# Learned estimates of DFT results for materials that may not exist (not calculations)

silicon hafnium oxide glass (Si₀.₅₉Hf₀.₄₁O₂) | ML-r2SCAN+rVV10 (remark: a learned potential made the glass) | per-atom formation energy -3.2 eV per atom
C:H glass (21 at.% H, 2.518 g/cm3) | ML-r2SCAN+rVV10 (remark: a learned potential made the glass) | per-atom formation energy 0.4 eV per atom
amorphous B38Si37C25 at 2.160 g/cm³ | ML-r2SCAN+rVV10 (remark: a learned potential made the glass) | per-atom formation energy 0.4 eV per atom
amorphous S34La32Sn18Zn16 oxide | ML-r2SCAN+rVV10 (remark: a learned potential made the glass) | per-atom formation energy -2.5 eV per atom
magnesium silicon oxide glass (Mg₀.₈₂Si₀.₁₈O₁.₁₈) | ML-r2SCAN+rVV10 (remark: a learned potential made the glass) | per-atom formation energy -2.9 eV per atom
zinc germanium tungsten oxide glass (Ge/(Zn+Ge+W) = 0.32, W/(Zn+Ge+W) = 0.25) | ML-r2SCAN+rVV10 (remark: a learned potential made the glass) | per-atom formation energy -1.9 eV per atom
zinc magnesium tungsten oxide glass (Zn₀.₈₆Mg₀.₀₉W₀.₀₅O₁.₁) | ML-r2SCAN+rVV10 (remark: a learned potential made the glass) | per-atom formation energy -1.7 eV per atom
amorphous Ga6Se94 | ML-r2SCAN+rVV10 (remark: a learned potential made the glass) | per-atom formation energy 0.0 eV per atom
GeLaON glass (21.9 at.% Ge, 15.9 at.% La, 51.7 at.% O and 10.6 at.% N) | ML-r2SCAN+rVV10 (remark: a learned potential made the glass) | per-atom formation energy -2.4 eV per atom
amorphous As32Ge39S29 | ML-r2SCAN+rVV10 (remark: a learned potential made the glass) | per-atom formation energy 0.0 eV per atom
silicon titanium phosphorus boron oxide glass (Ti/(Si+Ti+P+B) = 0.17, P/(Si+Ti+P+B) = 0.13, B/(Si+Ti+P+B) = 0.09) | ML-r2SCAN+rVV10 (remark: a learned potential made the glass) | per-atom formation energy -2.9 eV per atom
Si-Co-B glass (22 at.% Co and 13 at.% B, balance Si) | ML-DFT-r2SCAN (remark: a learned potential made the glass) | per-atom formation energy 0.1 eV per atom